Machine-learning estimates, not calculations

* alpha-quartz SiO₂ in P3₂21, trigonal, Hf_Si–I_O complex: ML-estimated HSE06 binding energy E_b (Hf_Si× + I_O× → (Hf_Si-I_O)×, energy released on pairing) 0.81 eV
* monoclinic HfO2 in P21/c, Ba on Hf's site next to La on Hf's site: estimated HSE06 binding energy E_b (Fermi level at the host's own trapped hole's level, energy released on pairing) 0.12 eV